According to an ML model of the study of a defect (r²SCAN+rVV10, against HSE06's band edges, with one trapped carrier's self-interaction removed), Rh on Se's site in ZnInAl2AsSe4 (space group C2) (remark: further charges may be stable) has a defect formation energy E_f (EF at midgap, most favorable chemical potentials) of 2.50 eV.